Estimated by a model fitted to DFT

At the estimated r2SCAN level, Cl migration by the interstitial mechanism in MgO in Fm-3m (rock-salt, charge +1) shows a diffusion barrier of 1.38 eV.
At the ML-predicted r²SCAN level, interstitial vanadium diffusion in monoclinic ZrO$_{2}$ (+3 charge state) shows a migration barrier of 2.31 eV.
According to estimated r2SCAN meta-GGA, interstitial vanadium diffusion in cubic Cu2O in Pn-3m (cuprite, charge state +4) has a migration barrier of 0.82 eV.
According to ML-estimated HSE06, W hopping via vacancies in SiC in P63mc (4H, on Si's site, paired with a vacancy of Si, charge -2) has a migration barrier of 3.94 eV.